Rough figures, taken from calculations and perturbed at random.

According to approximate r2SCAN, the ΔE_seg (deepest site) for the Ir impurity in Ni at T = 900 K equals about -0.42 eV.
For the acceptor ionization energy (0/-1) for Mg on Si's site next to Si on C's site in 4H-SiC (P63mc), the approximate r2SCAN value is 1.44 eV.
For reference, the approximate HSE06 + spin-orbit coupling ΔE_seg (bulk reference) for the arsenic dopant replacing silicon at site 4 of atomic plane 4 (coordinated by 4 Si) at the interface between silicon and amorphous Ti0.50Si0.50, sample 26 is -0.35 eV.
We consider the phosphorus dopant replacing silicon at site 1 of atomic plane 3 (coordinated by 4 Si) at the interface between silicon and amorphous Ni0.50Si0.50, sample 3, for which the approximate r2SCAN (VASP, relaxed) change in electron barrier height (ΔΦB,n) is about -0.88 eV.
The VBM of GeTe relative to CaSb2O6 for the R3m GeTe (11-20)/P-31m CaSb2O6 (10-11) heterojunction, according to approximate r2SCAN+rVV10 with HSE06 band edges, is 3.55 eV.
The approximate r2SCAN+rVV10 prediction for the unrelaxed interfacial cleavage energy of the single-layer ZrNCl/VSe2 interface is 0.4 J/m2.
[approximate r2SCAN] The (-1/-2) level relative to the valence band maximum for the Vac_Ca-Vac_Ca associate in fluorite CaF2 (remark: the host may rearrange around v_Ca–v_Ca(-1); the host may rearrange around v_Ca–v_Ca(-2)) is about 1.1 eV.
Density functional theory with approximate HSE06 + spin-orbit coupling puts the CBM of Al0.9375Ga0.0625As0.0625P0.9375 relative to GaAs0.125P0.875 for GaAs0.125P0.875/Al0.9375Ga0.0625As0.0625P0.9375 on GaAs0.125P0.875(001) at -0.67 eV.
Next is the Ta_Hf-La_Hf associate in ZrHfO4 (#7, an ordered alloy), where approximate HSE06 puts the donor ionization energy (+1/0) at 4.8 eV.
System: the phosphorus dopant replacing silicon at site 1 of atomic plane 4 (coordinated by 4 Si) at the interface between silicon and amorphous Ti0.33Si0.67, sample 3; functional: approximate HSE06 + spin-orbit coupling; ΔE_seg (bulk reference): -0.54 eV.
Approximate r2SCAN ΔE_seg (deepest site) for C in Mo at 500 K: about -2.6 eV.
Next is the junction between AlxGa1−xAs (x = 0.3125) and AlxGa1−xAs (x = 0.1875), strained to GaAs (110), where approximate HSE06 + spin-orbit coupling puts the VBM of Al0.3125Ga0.6875As relative to Al0.1875Ga0.8125As at about -0.01 eV.
For the segregation energy per point defect of the S-doped Cu Σ5(210) GB (interstitial site 1 + loose-site substitution), approximate r2SCAN yields about -1.67 eV.
In the case of the In2Se3-oct/GeH vdW heterojunction (remark: unreliable, as it has next to no gap; this method failed a lab check: barrier for holes), the VBM of GeH relative to In2Se3-oct from approximate r2SCAN+rVV10 with HSE06 band edges is about 1.34 eV.
The predicted VBM of Zn0.1875Mg0.8125S relative to ZnSe0.8125Te0.1875 for the junction between ZnxMg1−xS (x = 0.1875) and ZnSe1−xTex (x = 0.1875), strained to GaAs (001), using approximate HSE06 + spin-orbit coupling, is -1.8 eV.
Our approximate HSE06 estimate of the Eb for neutral defects (energy cost of separating the pair) for the Vac_P-O_P associate in zinc-blende GaP (#216) (remark: the host may rearrange around O_P–v_P(0); O_P–v_P can rearrange into a lower defect; v_P can rearrange into a lower defect) is about 1.9 eV.
Within the approximate HSE06 approximation, the interfacial segregation energy relative to bulk Al0.25Ga0.75As for C in place of As at the interface of Al0.25Ga0.75As on GaAs(001) (1.56×10¹⁴ per cm²) takes the value -0.05 eV.
Approximate r2SCAN+rVV10 puts the interface separation energy for Pm-3m RuAl(110) on Pmn21 Cu3PSe4(010) (remark: this method failed a lab check: work of separation) at about 1.85 J/m2.
